The numbers that follow are not calculations or measurements: all are machine-learned estimates of what the specified method would give. Some random noise has been added.

Note on cobalt at an interstitial site in the interfacial region of La₀.₆Al₀.₄O₁.₅/Ge(001) (remark: an idealized interface; a learned potential made the glass): best-site segregation energy (interface minus semiconductor interior) with surrogate r²SCAN is about -0.9 eV.
Based on surrogate r²SCAN, the dopant segregation energy (best interface site relative to the semiconductor interior, negative if the interface is preferred) for the Sc₂Pt/Si(001) heterointerface hosting gallium at a site normally held by Si (remark: an idealized interface) is estimated at -1.0 eV.
[surrogate HSE06] The association energy (neutral pair from neutral constituents, positive = bound) for a vacancy of La next to Zn on La's site in rhombohedral LaAlO3 (R-3c) is -0.37 eV.
Surrogate HSE06 puts the interstitial binding energy (relative to the existing neutral cluster and a distant neutral interstitial, positive if bound) for an interstitial platinum atom added to the Te3V cluster in diamond cubic silicon (No. 227) at 1.41 eV.
Surrogate HSE06 puts the association energy for neutral defects (isolated defects minus complex) for the Ni_i-Vac_Si associate in 4H-silicon carbide at 6.81 eV.
The value we adopt for the surrogate r²SCAN dopant segregation energy (positive if the dopant prefers the semiconductor interior to every interface site) of substitutional bismuth in the interfacial region of Au/Ge(001) (remark: an idealized interface) is -1.49 eV.
Q: What is the surrogate r²SCAN energy of segregation (dopant at the optimal interface site minus dopant in the semiconductor) for interstitial vanadium located at the SiGe(110)/W boundary (remark: an idealized interface)? A: about -2.7 eV.
In this work, the binding energy (positive if they attract) (between neutral defects) for the molybdenum-hydrogen pair (MoW–HS) in 2H-tungsten(IV) sulfide at the surrogate HSE06 level is 1.0 eV.
Applied to CaO(110) coated with Cd(0001), with 5.3 atoms of sulfur per square nanometre at the boundary (remark: this method failed a lab check: a work of adhesion's change between two substrates), surrogate r²SCAN+rVV10 gives the work of separation (relaxed separated slabs minus the joined interface, per unit area, with the impurity on its preferred side) as 1.2 J m⁻².
Checked the surrogate HSE06 pair binding energy for the 1NN complex of substitutional magnesium on the Te site with a single calcium atom replacing Te in monolayer MoTe₂ (remark: all defects neutral) and got about 0.8 eV.
The work of adhesion (energy per area to part the interface into relaxed surfaces, leaving the impurity where the energy is lower) for a layer of Cr(110) on a substrate of Si₂N₂O(010) with an amount of nitrogen equivalent to 0.57 ML sandwiched between them (remark: not checked against measurements), according to surrogate r²SCAN, is 1.7 J m⁻².
The value we adopt for the surrogate HSE06 complex binding energy for neutral pair from neutral constituents (isolated defects minus complex) of Cu on Si's site next to Sb on Si's site in zinc-blende SiGe (F-43m, an ordered alloy) is 1.4 eV.
System: indium on the Si sublattice at the plane of contact between HfMo₂ and Si(110) (remark: an idealized interface); functional: surrogate r²SCAN; interface segregation energy: -1.8 eV.
Surrogate HSE06 | a pair made of Ta at an interstitial site and a substitutional Te dopant (Ta_i–Te_Ge) in diamond-cubic Ge | binding energy (positive if they attract) (between neutral defects) | about 0.48 eV
Modelling a substitutional carbon impurity at the oxygen site neighboring a ruthenium interstitial (C_O–Ru_i) in rutile titania with surrogate HSE06, one finds that the binding energy (positive if they attract) (between neutral defects) is 2.7 eV.
For reference, the surrogate HSE06 complex binding energy (neutral pair from neutral constituents, > 0 is attractive) for Pd_Ge–Al_i in α-Ge is 3.1 eV.
Using surrogate r²SCAN+rVV10, we find that the relaxed work of separation (cost per unit area of detaching the film, with the impurity on the more favourable face) for the Ir(111)/B-terminated VB₂(0001) interface after the addition of a sheet density of 3.7e14 oxygen atoms per cm² (remark: this method has passed no lab check, and failed one on pairs that react) is about 2.5 J m⁻².
